Approximate values: calculated results with some random noise added.

In the approximate r²SCAN description of lithium hopping between interstitial positions in wurtzite beryllium oxide (+1 charge state), the 3D migration energy Em (upper bound) is about 1.54 eV.
If you need the 3D migration energy Em (upper bound) for Zr migration by the interstitial mechanism in HfO2 (P21/c, monoclinic, charge +4), approximate r²SCAN gives 3.1 eV.
Applied to ruthenium hopping between interstitial positions in polar orthorhombic hafnium oxide (+2 charge state), approximate r²SCAN gives the diffusion barrier in the (0 1 0) plane (upper limit) as about 4.3 eV.
In the approximate r²SCAN description of zinc hopping between interstitial positions in wurtzite aluminum nitride (+2 charge state), the 3D migration energy Em (upper bound) is about 1.03 eV.
The 3D migration energy Em (upper bound) that approximate r²SCAN assigns to germanium hopping between interstitial positions in garnet YAG (+2 charge state) is 0.96 eV.
The value we adopt for the approximate r²SCAN diffusion barrier in the (1 0 0) plane (upper limit) of boron hopping between interstitial positions in monoclinic hafnium oxide (+3 charge state) is about 0.87 eV.
Within approximate r²SCAN, the 3D migration energy Em (upper bound) for arsenic hopping between interstitial positions in monoclinic hafnium oxide (-1 charge state) comes to about 2.44 eV.
Within the approximate r²SCAN approximation, the 3D migration energy Em (upper bound) for Hf migration by the vacancy mechanism in ZrO2 (P21/c, monoclinic, on Zr's site, paired with a vacancy of Zr, charge -4) takes the value 4.03 eV.
As for silicon hopping between interstitial positions in α-quartz germanium dioxide (+4 charge state) (remark: The lowest form's or the saddle's largest moves, in the smaller cell and then in HSE06, add up to over 0.8 Å, so HSE06's value is less sure), the 3D migration energy Em (upper bound) with approximate r²SCAN comes out at 1.49 eV.
In approximate r²SCAN, the 3D migration energy Em (upper bound) associated with diffusion of the Au_Ta-V_Ta complex in WC-type tantalum nitride is 4.26 eV.
[approximate r²SCAN] The 3D migration energy Em (upper bound) for platinum hopping between interstitial positions in θ-alumina (+2 charge state) is about 2.63 eV.
With exchange and correlation described by approximate r²SCAN, the 3D migration energy Em (upper bound) for tin hopping between interstitial positions in orthorhombic yttrium fluoride (neutral) is about 1.32 eV.
The approximate r²SCAN number for the 3D migration energy Em (upper bound) of sulfur hopping between interstitial positions in rhombohedral yttrium oxyfluoride (+2 charge state) (remark: In r2SCAN a form with the displaced host atom further from the guest, or the host further rearranged, lies up to 0.6 eV below the lowest compact form; In r2SCAN the search met a form with two or more host atoms on other elements' sites, 2.3 eV under the path's top) is about 3.20 eV.
Approximate r²SCAN | F migration by the interstitial mechanism in InGaAs2 (P-4m2, ordered zinc-blende, charge -1) (remark: The lowest form's or the saddle's largest moves, in the smaller cell and then in HSE06, add up to over 0.8 Å, so HSE06's value is less sure) | 3D migration energy Em (upper bound) | about 1.21 eV
Density functional theory with approximate r²SCAN puts the 3D migration energy Em (upper bound) for F migration by the interstitial mechanism in Ru (P63/mmc, hcp) at about 1.0 eV.
If approximate r²SCAN is used for platinum hopping between interstitial positions in wurtzite beryllium oxide (neutral), the resulting 3D migration energy Em (upper bound) is 1.73 eV.
The entry for gallium hopping between interstitial positions in rutile germanium dioxide (+3 charge state) records the approximate r²SCAN 3D migration energy Em (upper bound) as 2.21 eV.
